Learned estimates of DFT results for materials that may not exist:

ML-DFT (r2SCAN) run on TaMnV3O10 (R3) finished: elastic constant C13 = 63 GPa
ML-DFT (r2SCAN) run on Se₆CrGa₅ (Immm) finished: mean-field ordering temperature = 88 K
ML-DFT (r2SCAN) run on La₅Rh₄Ge₆ (Immm) finished: R at λ = 650 nm = 46.4 %
ML-DFT (r2SCAN) run on Y₇AlAg₄Au₃ (Pmmm) finished: plasmonic quality factor −ε1/ε2 at 633 nm = 0.31
ML-DFT (r2SCAN) run on TiThO3 (Pnma) finished: band gap pressure coefficient = -16 meV/GPa
ML-r2SCAN shifted to the HSE06 gap run on YHfF₇ (P2₁/c) finished: refractive-index anisotropy at 589 nm = 0.0100
ML-r2SCAN+rVV10 shifted to the HSE06 gap run on Y₃ScO₆ (Ia3̄) finished: constringence = 40.9
ML-DFT (r2SCAN) run on LaNi₅Bi (P4/mmm) finished: R at λ = 650 nm = 62.1 %
ML-DFT (r2SCAN) run on LaHf₂Ir₂ (I4/mmm) finished: lightness (L*) = 75.4
ML-r2SCAN+U run on Y2Co(SeO4)2(TeO3)2 (Pnnm) finished: paramagnetic Curie–Weiss temperature = -2 K
ML-DFT (r2SCAN) run on Zn6MoAsPd9S24O4 (P63mc) finished: elastic constant C13 = 46 GPa
ML-DD-RSH-CAM run on RhP₂ (P2₁/c), oxygen substituting for phosphorus (remark: further charges may be stable) finished: trap depth Ec − Et (0/1+) = 0.29 eV
ML-r2SCAN+rVV10 run on ThCu₂P₂(101̄1) on tetragonal GeO₂(100) finished: minimum interfacial distance = 2.13 Å
ML-DFT (r2SCAN) run on ordered BaGa₁.₅Al₀.₅ (Fmmm) finished: lightness (L*) = 64.7
ML-DFT (r2SCAN) run on La₂Zr₂O₅S₂ (I4/mmm), at 300 K finished: κph = 7.9 W/mK
ML-hybrid DFT (HSE06) run on ordered Ba₃.₅Sr₁.₅Ca₂Ti₂O₁₁ (Cm) finished: predicted direct band gap = 4.33 eV
ML-DFT (r2SCAN) run on PdGeIn₂ (P3̄m1) finished: elastic constant C11 = 108 GPa
ML-r2SCAN+rVV10 run on Gd3IrSe2 (P21/m) finished: net spin moment = 0.001 μB per atom
ML-DFT (r2SCAN) run on Ca₂Rh₃TlGe₄ (P4̄m2) finished: DOS at EF = 0.544 per eV per atom
ML-hybrid DFT (HSE06) run on C3H2Cl3N3 (P21/c) finished: predicted band gap including spin-orbit coupling = 4.69 eV
ML-DFT (r2SCAN) run on SrMgF6 (P-1) finished: elastic modulus (E) = 59 GPa
ML-r2SCAN+rVV10 run on Ba2Ra3Mn5S10 (Cmcm) finished: κph,min = 0.558 W/mK
ML-DFT (r2SCAN) run on ZrV₄Si₄₉BiC₂ (P2₁/m) finished: smallest principal plasma frequency = 0.72 eV
ML-DFT (r2SCAN) run on Ba₂IrBi (P2₁/m) finished: small-sphere absorption in water over the 700–1350 nm range = 3.96 μm²/μm³